Surrogate-model predictions

When tetragonal MoSi2(101)/stannite Cu2CdGeTe4(110) is calculated with ML-estimated r2SCAN+rVV10 (remark: this method failed a lab check: work of separation), the work of separation (WoS) is 1.39 J/m2.
When Cmcm Fe3Al2Si4(021) on P42/mnm SnO2(110) is calculated with ML-estimated r2SCAN+rVV10 (remark: this method failed a lab check: work of separation), the work of separation (WoS) is 2.15 J/m2.